Na2Se (110) deposited on YVO4 (110) by ML-r²SCAN+rVV10 (remark: this method failed a lab check) → work of separation 0.66 J/m^2
Pt3Si on AlGaSb2(001) by ML-r²SCAN with HSE06 band edges (remark: this method failed a lab check) → n-SBH 0.52 eV
C11H15NO2 (space group P21) by ML-DFT (r2SCAN) → predicted Eg 4.06 eV
In2AsP (001) contacted by La by ML-DFT (r2SCAN) → interfacial energy γ -3.97 J/m^2